However they are worded, all statements below give machine-learned estimates of the named method's results, not calculations or measurements. Some random noise has been added.

The ML-DFT (r2SCAN) segregation energy (minimum dopant energy over interface sites minus its energy within the semiconductor) for phosphorus on a host lattice site at an interface site in the Ca/Si(100) stack (remark: an idealized interface) is -1.86 eV.
We consider the Os/Ge(111) interface with a single cobalt interstitial (remark: an idealized interface), for which the ML-DFT (r2SCAN) solute segregation energy (energy with the dopant at its preferred interface site less that with it in the semiconductor) is about -2.0 eV.
For one boron atom in an interstitial position where a-Lu2O3 meets Ge(100) (remark: an idealized interface; a learned potential made the glass), the segregation energy (minimum dopant energy over interface sites minus its energy within the semiconductor) expected from ML-DFT (r2SCAN) is about -3.6 eV.
For a system consisting of interstitial hafnium at the interface of TiIr on Si(100) (remark: an idealized interface), the ML-DFT (r2SCAN) segregation energy (energy change on moving the dopant from inside the semiconductor to its most stable interface site) is -3.15 eV.
With exchange and correlation described by ML-DFT (r2SCAN), the dopant segregation energy for silver at an interstitial site at the interface between Sc and SiGe(100) (remark: an idealized interface) is about -1.7 eV.
Checked the ML-DFT (r2SCAN) bulk-to-interface segregation energy for an interstitial nickel atom sitting between the a-Zn0.7Zr0.3O1.3 film and the Si(100) surface (remark: an idealized interface; a learned potential made the glass) and got -0.5 eV.
If ML-DFT (r2SCAN) is used for a single arsenic atom replacing Si at an interface site in the a-Ta0.7La0.3O2.2/Si(100) stack (remark: an idealized interface; a learned potential made the glass), the resulting bulk-to-interface segregation energy is about -0.20 eV.
If you need the bulk-to-interface transfer energy (dopant energy at the best interface site minus that in the semiconductor) for substitutional tellurium at the interface of Si(110) with an overlayer of EuSi2 (remark: an idealized interface), ML-DFT (r2SCAN) gives -2.7 eV.
